Values estimated by a neural network (not first-principles results):

With ML-r2SCAN, we obtain for Cr3 La5 Ni3 P6 Rh6 Y4 (space group I-4m2) an absorption of a small sphere in water (700 to 1350 nm) of 5.08 μm²/μm³.
Calculations on Hf2TiGa2AgRu6 (space group Cmmm) with ML-r2SCAN yield an absorption of a small sphere in water (700 to 1350 nm) of 6.62 μm²/μm³.
With ML-r2SCAN, we obtain for N3 Sc2 Zr1 (space group I4/mmm) an absorption of a small sphere in water (700 to 1350 nm) of 25.6 μm²/μm³.
With ML-r2SCAN, we obtain for Ca2 Cu5 Si3 (space group P-62m) an absorption of a small sphere in water (700 to 1350 nm) of 4.95 μm²/μm³.
With ML-r2SCAN, we obtain for Ni1 Ru1 Zn1 (space group P-3m1) an absorption of a small sphere in water (700 to 1350 nm) of 3.06 μm²/μm³.
Calculations on Co1 Ru2 Sc3 (space group P4/mmm) with ML-r2SCAN yield an absorption of a small sphere in water (700 to 1350 nm) of 8.27 μm²/μm³.
With ML-r2SCAN, we obtain for Ga1 Mn3 Pd6 Sc3 Sn4 Y2 (space group R3m) an absorption of a small sphere in water (700 to 1350 nm) of 5.78 μm²/μm³.
With ML-r2SCAN, we obtain for Cu1 Pd3 Rh2 Ti3 Zn3 (space group Pmmm) an absorption of a small sphere in water (700 to 1350 nm) of 4.05 μm²/μm³.